Estimated by a model fitted to DFT

Within ML-estimated r²SCAN+rVV10, the I4$_1$md TaP (001)/C2/m AlNbO$_4$ (20$\bar{1}$) interface (remark: this method failed a lab check: work of separation) is found to have a work of separation of 1.57 J/m².
the Pnma Ni$_2$Ge (101)/P6$_3$/mmc C (0001) interface was studied in ML-estimated r²SCAN+rVV10, where its work of separation equals 0.37 J/m².